Output of a DFT surrogate for known or invented materials (not simulated directly)

TlBiS₂(0001) grown on BaCu₂S₂(101)
functional: ML-r²SCAN+rVV10
remark: this method failed a lab check
interfacial work of separation: 0.7 J/m^2

Nb₃Pt(111) grown on TbVO₄(110)
functional: ML-r²SCAN+rVV10
remark: this method failed a lab check
interfacial work of separation: 2.2 J/m^2

Sc₂C(01-11) grown on SrO(100)
functional: ML-r²SCAN+rVV10
remark: this method failed a lab check
interfacial work of separation: 0.9 J/m^2

TiIr₃(100) grown on ZrCl₂(0001)
functional: ML-r²SCAN+rVV10
remark: this method failed a lab check
interfacial work of separation: 0.7 J/m^2

Ag₃PS₄(100) grown on SrTiO₃(110), lattice match 2
functional: ML-r²SCAN+rVV10
remark: this method failed a lab check
interfacial work of separation: 0.6 J/m^2

tetragonal HfO₂(100) grown on BeTe(110)
functional: ML-r²SCAN+rVV10
remark: this method failed a lab check
interfacial work of separation: 1.3 J/m^2

NbGa₃(001) grown on LaNi₂(100), lattice match 4
functional: ML-r²SCAN+rVV10
remark: this method failed a lab check
interfacial work of separation: 3.1 J/m^2

In(101) grown on LaRh₂(100)
functional: ML-r²SCAN+rVV10
remark: this method failed a lab check
interfacial work of separation: 2.8 J/m^2

Pm-3m SrTiO3(100) on I4/mmm Ba2SnO4(001)
functional: ML-r²SCAN+rVV10
remark: this method failed a lab check
interfacial work of separation: 2.6 J/m^2

Pnnm PtO2(010) on P-1 In4Sn3O12(001)
functional: ML-r²SCAN+rVV10
remark: this method failed a lab check
interfacial work of separation: 1.8 J/m^2

BaI₂(001) grown on Pd₄S(001)
functional: ML-r²SCAN+rVV10
remark: this method failed a lab check
interfacial work of separation: 1.3 J/m^2

K₂SiF₆(110) grown on cubic CdS(110)
functional: ML-r²SCAN+rVV10
remark: this method failed a lab check
interfacial work of separation: 0.3 J/m^2

Ag(111) grown on PtSn(10-11), lattice match 3
functional: ML-r²SCAN+rVV10
remark: this method failed a lab check
interfacial work of separation: 2.3 J/m^2

Fm-3m ZrN(100) on Pn-3m Cu2O(110)
functional: ML-r²SCAN+rVV10
remark: this method failed a lab check
interfacial work of separation: 2.4 J/m^2

YTaO₄(001) grown on TiN(100)
functional: ML-r²SCAN+rVV10
remark: this method failed a lab check
interfacial work of separation: 1.5 J/m^2

R-3m B13C2(0001) on P42/nmc ZrO2(101)
functional: ML-r²SCAN+rVV10
remark: this method failed a lab check
interfacial work of separation: 2.5 J/m^2

NbSi₂(10-10) grown on NaCl(100)
functional: ML-r²SCAN+rVV10
remark: this method failed a lab check
interfacial work of separation: 0.6 J/m^2

Fm-3m CaF2(111) on P21/c PrCuS2(001)
functional: ML-r²SCAN+rVV10
remark: this method failed a lab check
interfacial work of separation: 0.5 J/m^2

Hf(10-10) grown on RbLuSe₂(10-11)
functional: ML-r²SCAN+rVV10
remark: this method failed a lab check
interfacial work of separation: 1.0 J/m^2

Hf₂S(0001) grown on InTe(111)
functional: ML-r²SCAN+rVV10
remark: this method failed a lab check
interfacial work of separation: 2.8 J/m^2

Fm-3m Cu(111) on P-3m1 CaMg2Bi2(01-11), fit 2
functional: ML-r²SCAN+rVV10
remark: this method failed a lab check
interfacial work of separation: 1.4 J/m^2

BeSe(110) grown on NaYS₂(10-14)
functional: ML-r²SCAN+rVV10
remark: this method failed a lab check
interfacial work of separation: 0.4 J/m^2

Sb₂Se₃(100) grown on Ba₃MgNb₂O₉(11-20)
functional: ML-r²SCAN+rVV10
remark: this method failed a lab check
interfacial work of separation: 0.5 J/m^2

CsF(100) grown on ThOSe(001)
functional: ML-r²SCAN+rVV10
remark: this method failed a lab check
interfacial work of separation: 0.2 J/m^2